Values estimated by a neural network (not simulated directly):

Q: What does ML-r²SCAN, quasi-harmonic to first order give for Cu4B6O13 in P-1?
A: The r2SCAN-calculated average linear thermal expansivity at T = 300 K is 4.9 ppm/K.

Q: What does ML-r²SCAN, quasi-harmonic to first order give for N1 Ni2 Rh1 Zn1 in No. 123?
A: The r2SCAN-calculated average linear thermal expansivity at T = 300 K is 10.0 ppm/K.

Task: estimate the ML-r²SCAN, quasi-harmonic to first order result for Ca3NiCu2 in Pnma.
Answer: r2SCAN-calculated average linear thermal expansivity at T = 300 K 16.8 ppm/K

Q: What does ML-r2SCAN give for Ba2 N3 Ta1 in No. 15?
A: The mean linear CTE at 300 K is 10.3 ppm/K.

Task: estimate the ML-r²SCAN, quasi-harmonic to first order result for Cs1 N13 Sc4 Si5 Y2 in No. 8.
Answer: r2SCAN-calculated average linear thermal expansivity at T = 300 K 5.5 ppm/K

Task: estimate the ML-r²SCAN, quasi-harmonic to first order result for CuS in P213.
Answer: r2SCAN-calculated average linear thermal expansivity at T = 300 K 12.0 ppm/K

Task: estimate the ML-r²SCAN+rVV10, quasi-harmonic to first order result for Ag5 Au3 in No. 65.
Answer: r2SCAN-calculated average linear thermal expansivity at T = 300 K 18.3 ppm/K

Task: estimate the ML-r²SCAN+rVV10 result for Be1 Ca7 Mn1 P6 in No. 144.
Answer: mean linear CTE at 300 K 12.2 ppm/K

Task: estimate the ML-r2SCAN result for WB2 in R-3m.
Answer: mean linear CTE at 300 K 4.7 ppm/K

Task: estimate the ML-r²SCAN, quasi-harmonic to first order result for La1 N4 Sc4 in No. 87.
Answer: r2SCAN-calculated average linear thermal expansivity at T = 300 K 7.7 ppm/K

Q: What does ML-r2SCAN give for MoAl3 in I4/mmm?
A: The mean linear CTE at 300 K is 8.4 ppm/K.

Q: What does ML-r2SCAN give for P4O6S4 in I-4c2?
A: The mean linear CTE at 300 K is 22.0 ppm/K.

Task: estimate the ML-r²SCAN+rVV10, quasi-harmonic to first order result for Ag1 Pt2 Zn1 in No. 166.
Answer: r2SCAN-calculated average linear thermal expansivity at T = 300 K 12.7 ppm/K

Q: What does ML-r2SCAN give for F4 Ge3 Ir1 S4 in No. 1?
A: The mean linear CTE at 300 K is 17.4 ppm/K.

Task: estimate the ML-r²SCAN, quasi-harmonic to first order result for FeAl2Ge in Pna21.
Answer: r2SCAN-calculated average linear thermal expansivity at T = 300 K 12.9 ppm/K

Task: estimate the ML-r2SCAN result for O8 Te1 W1 Zr1 in No. 3.
Answer: mean linear CTE at 300 K 4.6 ppm/K

Task: estimate the ML-r²SCAN, quasi-harmonic to first order result for Hf2 In1 Mg1 in No. 123.
Answer: r2SCAN-calculated average linear thermal expansivity at T = 300 K 10.0 ppm/K

Q: What does ML-r²SCAN, quasi-harmonic to first order give for Eu1 Ni3 O22 P4 Y3 in No. 18?
A: The r2SCAN-calculated average linear thermal expansivity at T = 300 K is 5.7 ppm/K.

Task: estimate the ML-r²SCAN, quasi-harmonic to first order result for Ba1 O6 Pd1 Sc2 in No. 162.
Answer: r2SCAN-calculated average linear thermal expansivity at T = 300 K 6.9 ppm/K

Task: estimate the ML-r2SCAN result for Co1 Fe2 La2 Ni2 Sc8 in No. 51.
Answer: mean linear CTE at 300 K 10.8 ppm/K

Task: estimate the ML-r2SCAN result for Li1 O4 Pt1 Rh1 in No. 6.
Answer: mean linear CTE at 300 K 7.4 ppm/K

Task: estimate the ML-r²SCAN, quasi-harmonic to first order result for Y3CuO5 in Cmcm.
Answer: r2SCAN-calculated average linear thermal expansivity at T = 300 K 6.5 ppm/K

Task: estimate the ML-r²SCAN+rVV10, quasi-harmonic to first order result for B1 C1 Li1 in No. 166.
Answer: r2SCAN-calculated average linear thermal expansivity at T = 300 K 9.8 ppm/K

Q: What does ML-r²SCAN, quasi-harmonic to first order give for Ga2 Na4 Zn1 in No. 160?
A: The r2SCAN-calculated average linear thermal expansivity at T = 300 K is 35.1 ppm/K.